Surrogate-model predictions

- θ-Al2O3, Ga-on-O substitution as a nearest neighbour of substitutional Zr on the Al site: ML-estimated HSE06 (remark: shallow levels aren't counted) transition level above valence band (+2/+1) 2.71 eV